Machine-learning estimates, not calculations

When Hf-site Mn adjacent to O-site P (Mn(Hf)–P(O)) in monoclinic hafnia is calculated with ML-predicted HSE06 hybrid DFT (remark: shallow levels aren't counted), the triple acceptor level (-2/-3) above E_v is 3.66 eV.
When Fe migration by the vacancy mechanism in Al2O3 (R-3c) (corundum, on Al's site, paired with a vacancy of Al, charge -2) is calculated with surrogate r2SCAN meta-GGA, the migration barrier is 2.52 eV.